Sc2Si4AgMoRu (space group P21/c)
functional: ML-r²SCAN
elastic constant C44: 82.4 GPa

CrMnO8Sr3Y (space group Amm2)
functional: ML-r2SCAN+U and HSE06
elastic constant C44: 90.9 GPa

Zn3MnTe4 (space group P-43m)
functional: ML-r2SCAN+rVV10 and r2SCAN
elastic constant C44: 26.9 GPa

YLa4Cu (space group Cmmm)
functional: ML-r²SCAN
elastic constant C44: 19.8 GPa

Rh-Sn-Bi compound Rh2SnBi (space group P-6m2)
functional: ML-r²SCAN
elastic constant C44: 62.6 GPa

Eu2SrZn2Ge2 (space group R-3m)
functional: ML-r2SCAN+rVV10
elastic constant C44: 27.9 GPa

thallium vanadium oxide (TlVO3) (space group Pbcm)
functional: ML-r²SCAN
elastic constant C44: 12.2 GPa

ordered LaNi2In1.5Al0.5 (space group P-4m2)
functional: ML-r²SCAN
elastic constant C44: 21.9 GPa

U2AlSnP (space group C2)
functional: ML-r²SCAN
elastic constant C44: 48.6 GPa

H4O2SSc7Zn (space group C2/c)
functional: ML-r2SCAN+rVV10
elastic constant C44: 64.2 GPa

Sc-Ru-Ga compound Sc8Ru2Ga (space group Cmmm)
functional: ML-r²SCAN
elastic constant C44: 32.6 GPa

Cu5Mn2(AsO4)4(OH)2 (space group P-1)
functional: ML-r2SCAN+U
elastic constant C44: 40.8 GPa